P42/nmc ZrO2(001) on R-3m Bi2Se3(0001) was studied in ML-r2SCAN+rVV10 with HSE06 band edges, where its valence band step from the substrate to the film equals -2.87 eV.
Within ML-r2SCAN+rVV10, the (41-50) surface of NbGa2Ni3Pt2 [R3m] is found to have a work function Φ of 4.75 eV.
CdSb [P6₃/mmc, No. 194] was studied in ML-r2SCAN+rVV10, where its bulk modulus B equals 53 GPa.
The (10-10) surface of Th5VSb3 [P63/mcm] was studied in ML-r2SCAN+rVV10, where its work function Φ equals 3.81 eV.
Within ML-DFT (r2SCAN), Fe₆Ir₂O [P2₁/c, No. 14] is found to have an ω_p of 2.77 eV.
Within ML-DFT (r2SCAN), EuAgAs4O12 [P21/c] is found to have a predicted E_g of 0.29 eV.
Fm-3m Al(110) on Im-3m W(110) was studied in ML-r2SCAN+rVV10 (remark: this method failed a lab check), where its ideal work of separation (W_sep) equals 4.04 J m⁻².
Within ML-r2SCAN+rVV10, Ir(001) deposited on Ti-terminated Ti₂AlN(0001) (211 MAX type) (remark: this method failed a lab check) is found to have a separation work of 6.59 J m⁻².
The (001) facet of Mg₄NiPb [P4/nbm, No. 125] was studied in an ML model of the study of adsorption in HSE06+D4 (starting from r2SCAN's structures), where its adsorption energy of chlorine from HSE06 with the D4 dispersion correction equals -1.94 eV.
Within ML-DFT (r2SCAN), V and Ru on each other's sites in V8RuS8 [Fm-3m] (charge: 0) is found to have a close anti-site pair energy of 1.02 eV.
Within ML-r2SCAN+rVV10 with HSE06 band edges, I-42m Ag2ZnSnS4(103) on P21/m ZrS3(001) is found to have a valence band step from the substrate to the film of 0.88 eV.
Within ML-r2SCAN+rVV10, Pd(001) deposited on VSi-terminated V₃Si(001) (A15 type) (remark: this method failed a lab check) is found to have a separation work of 5.01 J m⁻².
Within ML-r2SCAN+rVV10, Co(0001) (P6₃/mmc) on ZrSi₂(021) (Cmcm) (remark: this method failed a lab check) is found to have an ideal work of separation (W_sep) of 3.63 J m⁻².
the AlSb/GaAs₀.₆₂₅P₀.₃₇₅ interface on GaP(001) was studied in ML-HSE06 + SOC (remark: this method failed a lab check), where its conduction band step from the first layer to the second layer equals 0.74 eV.
Within ML-r2SCAN+rVV10, SiB₃(010) (Imma) on CuGaTe₂(110) (I4̄2d) (remark: this method failed a lab check) is found to have an ideal work of separation (W_sep) of 1.67 J m⁻².
MgPtO₃ [Cmcm, No. 63] (temperature: 300) was studied in ML-DFT (r2SCAN), where its average lattice thermal conductivity κ_L at 300 K without isotope scattering (Boltzmann transport equation, r2SCAN) equals 13.7 W/mK.
Within ML-DFT (r2SCAN), an IrPt gate electrode on amorphous HfSiO₄, with 2 interfacial O atoms per nm² (remark: a learned potential made the glass; this method failed a lab check) is found to have an EWF of 5.74 eV.
Within ML-r2SCAN+rVV10 with HSE06 band edges, monolayer SnO on Al(110) (remark: this method failed a lab check) is found to have an electron Schottky barrier of 1.63 eV.
Zr₁₆Sn₃MoO₄₀ [P1, No. 1] was studied in ML-hybrid DFT (HSE06), where its predicted E_g equals 2.66 eV.
Within ML-r2SCAN+rVV10, Ag6MgS4 [P42/nmc] is found to have an effective hole mass of 0.95 m₀.
Within ML-DFT (r2SCAN), Ca2ZrTe4 [R3] is found to have an average electron effective mass of 1.17 m₀.
BeReCl₆ [P3₁12, No. 151] was studied in ML-r2SCAN+rVV10, where its predicted E_g equals 1.70 eV.
Within ML-r2SCAN+rVV10, Ga₂SiS₅ [P4₂/m, No. 84] (remark: without LO-TO splitting) is found to have a highest Γ-point phonon frequency of 569 1/cm.
Within ML-HSE06 + SOC, In0.25Ga0.75As0.8125P0.1875/Al0.125Ga0.875P on Ge(110) (remark: this method failed a lab check) is found to have a valence band step from the second layer to the first layer of 0.43 eV.
Ni₆H₁₄O₆ [P2₁, No. 4] was studied in ML-r2SCAN+rVV10, where its average electron effective mass equals 5.2 m₀.
The (001) facet of CsTiOs₃Si₃ [P4/nmm, No. 129] was studied in ML-DFT (r2SCAN), where its work function Φ equals 1.55 eV.
Al₁₉As₁₁Te₂₁S₄₉ glass (at.%) was studied in an ML model of a learned potential, where its density equals 3.49 g/cm^3.
InAs0.9375Sb0.0625/ZnSe0.875Te0.125 on Si0.5Ge0.5(001) was studied in ML-HSE06 + SOC (remark: this method failed a lab check), where its conduction band step from the first layer to the second layer equals 0.78 eV.
A Ho-for-W substitution (Ho(W)) in W₃Te₂Se₄ [P6̄m2, No. 187] was studied in ML-r2SCAN+rVV10 with HSE06 band edges (remark: further charges may be stable; 4f levels left out), where its (0/−1) CTL above the VBM equals 0.20 eV.
BaPtO3 [R-3] was studied in ML-DFT (r2SCAN), where its G-modulus equals 28.6 GPa.
Fr₇KLa₇InHg₇Se₂₃ [Cmcm, No. 63] was studied in ML-r2SCAN+rVV10, where its bulk modulus B equals 29.7 GPa.
Hf/B site exchange in HfMnB₄ [Pbam, No. 55] (charge: 0) was studied in ML-DFT (r2SCAN), where its close anti-site pair energy equals 6.80 eV.